| Compound | Space group | System | Theory | Work function [eV] |
|---|---|---|---|---|
| Pd<sub>5</sub>Mg<sub>2</sub>As (palladium magnesium arsenide) | Pbam, No. 55 | (041)-oriented surface | ML-r2SCAN | 4.5 |
| ScNi<sub>2</sub>P<sub>2</sub> (scandium nickel phosphide) | I4/mmm, No. 139 | (001)-oriented surface | ML-r2SCAN | 3.2 |
| Tb<sub>3</sub>Pt<sub>2</sub>Ge<sub>4</sub> (terbium platinum germanide) | C2/m, No. 12 | (111)-oriented surface | ML-r2SCAN | 3.8 |
| Y<sub>2</sub>Ru<sub>3</sub>Ir intermetallic | R-3m, No. 166 | (20-25)-oriented surface | ML-r2SCAN | 3.5 |
| Nb<sub>2</sub>PSe | R-3m, No. 166 | (01-18)-oriented surface | ML-r2SCAN | 4.0 |
| Sr2AuTe | R-3m | (01-18) surface | ML-r2SCAN | 2.7 |
| La<sub>2</sub>YPd<sub>2</sub> intermetallic | P4/mbm, No. 127 | (311)-oriented surface | ML-r2SCAN | 2.9 |
| Ga6ZnCu | Pm-3 | (211) surface | ML-r2SCAN | 4.3 |
| TiInSn intermetallic | Pmm2, No. 25 | (111)-oriented surface | ML-r2SCAN | 4.1 |
| Ba<sub>5</sub>InI<sub>4</sub> (barium indium iodide) | I4/m, No. 87 | (101)-oriented surface | ML-r2SCAN | 2.0 |
| CeCoC (cerium cobalt carbide) | P2<sub>1</sub>/c, No. 14 | (010)-oriented surface | ML-r2SCAN | 2.8 |
| RbW<sub>2</sub>O<sub>6</sub> (rubidium tungsten oxide) | Cmmm, No. 65 | (201)-oriented surface | ML-r2SCAN | 3.7 |
| TiSi<sub>2</sub>Ni<sub>5</sub> | Pbam, No. 55 | (041)-oriented surface | ML-r2SCAN | 4.8 |
| HfNb<sub>6</sub>V<sub>2</sub> intermetallic | C2/m, No. 12 | (40-1)-oriented surface | ML-r2SCAN | 4.1 |
| In6Sn3Bi3Pd4 | Cmcm | (010) surface | ML-r2SCAN+rVV10 | 4.3 |
| Fe4Zn | I4/m | (312) surface | ML-r2SCAN | 4.0 |
| Tm3Pt2Sn9 | Immm | (001) surface | ML-r2SCAN | 4.1 |
| Lu<sub>2</sub>CoGa<sub>3</sub> intermetallic | P-3m1, No. 164 | (0001)-oriented surface | ML-r2SCAN | 3.3 |
| MgSb<sub>3</sub> (magnesium antimonide) | Pm-3m, No. 221 | (100)-oriented surface | ML-PBEsol | 4.4 |
| TlSc<sub>3</sub>S<sub>4</sub> (thallium scandium sulfide) | R-3m, No. 166 | (0001)-oriented surface | ML-r2SCAN | 3.0 |
| Ti<sub>4</sub>Zn<sub>3</sub>Co<sub>8</sub>CuAu | P4/nmm, No. 129 | (001)-oriented surface | ML-r2SCAN | 4.6 |
| B<sub>3</sub>GaN<sub>2</sub> | P6<sub>3</sub>/mmc, No. 194 | (10-12)-oriented surface | ML-r2SCAN | 4.5 |
| Dy<sub>2</sub>Ti<sub>3</sub>Mn<sub>11</sub>Al<sub>16</sub>B<sub>8</sub> | Immm, No. 71 | (001)-oriented surface | ML-r2SCAN | 3.8 |
| Y3GeGa | Cmmm | (010) surface | ML-r2SCAN | 2.9 |